Worth remembering: Al0.85Ga0.15As0.88Sb0.12 has an ML-estimated E_g of 1.74 eV.
holmium gadolinium manganese oxide (Ho<sub>0.99</sub>Gd<sub>0.01</sub>MnO<sub>3</sub>) is known to have a room-temperature ML-estimated band gap of 0.94 eV.